Estimates only: a machine-learned model predicted what each named method would give, and no value below is a calculation or measurement. Some random noise has been added.

For the TiN(001)/ReB2(11-20) (rhenium diboride structure) interface after the addition of Mg at an areal density of 9.8 nm^-2 (remark: this method has passed no lab check, and failed one on pairs that react), we find the ML-r2SCAN+rVV10 work of separation to be 1.92 J/m2.
Evaluating the relaxed interfacial work of separation for a layer of Fe(110) on a substrate of Co-ended CoSi(111) (FeSi structure) with 13.6 atoms of O per square nanometre sandwiched between them (remark: this method has passed no lab check, and failed one on pairs that react) with ML-r2SCAN+rVV10 gives 1.48 J/m².
Density functional theory with ML-r2SCAN puts the relaxed work of adhesion for K(110) on MoC(10-11) (tungsten carbide structure) with Al at an areal density of 11.6 nm^-2 between them (remark: not checked against measurements) at 0.88 J/m².
For the relaxed separation energy per unit area of the V(110)-on-Ti5Si3(10-10) (Mn5Si3 structure) interface carrying 9.2e14 atoms/cm² of H (remark: not checked against measurements), ML-r2SCAN yields about 3.8 J/m2.
The relaxed separation work that ML-r2SCAN+rVV10 assigns to an interface holding Zr at 8.7 atoms per nm² between Ag(111) and GeO2(101) (rutile structure) (remark: this method failed a lab check: a work of adhesion's change between two substrates) is about 2.3 J/m2.
The ML-r2SCAN functional places the relaxed work of separation for Cu(001) on ZrN(001) (rock salt structure) with S at 3.6 atoms per nm² between them (remark: not checked against measurements) at 0.8 J/m2.
The value we adopt for the ML-r2SCAN+rVV10 work of separation of the Pt(001)/HfSiO4(100) (zircon structure) junction incorporating an amount of S equivalent to 0.20 ML (remark: this method failed a lab check: a work of adhesion's change between two substrates) is about 0.88 J/m2.
With ML-r2SCAN+rVV10, the work of separation after relaxation for an overlayer of Zn(0001) on YF3(010) (β-YF3 structure) with F impurities at 7.2e14 cm⁻² at the buried interface (remark: this method failed a lab check: a work of adhesion's change between two substrates) is 0.49 J/m².
At the ML-r2SCAN level, the work of adhesion (energy per area to part the interface into relaxed surfaces, leaving the impurity where the energy is lower) for the Ir(111)/B-type pentoxide-type Nb2O5(110) boundary decorated with B at an areal density of 4.1 nm^-2 (remark: not checked against measurements) is 1.7 J/m².
ML-r2SCAN+rVV10 predicts the separation energy per unit area (after relaxation, impurity kept on the side that minimizes the energy) for the NiAl(110)/K-ended KMgF3(001) (cubic perovskite structure) junction incorporating 5.3 N atoms per square nanometre (remark: this method failed a lab check: a work of adhesion's change between two substrates) to be 0.74 J/m².
In the case of the interface between Rh(001) and MgGa2O4(001) (spinel structure) containing 5.8e14 Zr atoms per square centimetre (remark: not checked against measurements), the impurity-modified work of separation from ML-r2SCAN is 1.74 J/m².
At the ML-r2SCAN+rVV10 level, the relaxed separation work for the interface between K(110) and B-ended CuAl2-type Ta2B(001) containing 4.5e14 atoms/cm² of Cr (remark: this method has passed no lab check, and failed one on pairs that react) is 1.4 J/m2.
If ML-r2SCAN is used for La(111) bonded to TaC(110) (rock salt structure) with 7.1 atoms of B per square nanometre in between (remark: not checked against measurements), the resulting work of separation (relaxed, with the impurity staying on whichever surface gives the lower energy) is 3.1 J/m².
Q: What is the ML-r2SCAN work of separation after relaxation for an overlayer of Be(0001) on rock salt-type KBr(110) with B at a dose of 7.2e14 cm^-2 at the buried interface (remark: not checked against measurements)? A: 0.02 J/m2.
